Estimated by a model fitted to DFT

* InTe(111) [Fm-3m]/NbB(001) [Cmcm]: ML-estimated r2SCAN+rVV10 work of separation 1.72 J m⁻²